1. ZrPtSi (Pnma): ML-r2SCAN, quasi-harmonic to first order direction-averaged linear expansion coefficient α_L(300 K) computed with the r2SCAN functional 8.0 10⁻⁶/K